Estimated by a model fitted to DFT

tetragonal ZrAl3 (001) with a cubic Ir (100) overlayer was studied in surrogate r²SCAN+rVV10, where its W_sep equals 5.8 J m⁻². orthorhombic ScAlO3 (100) with a hexagonal YGa2 (10-11) overlayer was studied in surrogate r²SCAN+rVV10 (remark: this method failed a lab check: work of separation), where its W_sep equals 1.4 J m⁻². P63/mmc V2GaC(10-10) on Im-3m Cr(110) was studied in surrogate r²SCAN+rVV10, where its W_sep equals 3.3 J m⁻². cubic CoAl2O4 (110) with a cubic GaN (110) overlayer was studied in surrogate r²SCAN+rVV10, where its W_sep equals 2 J m⁻².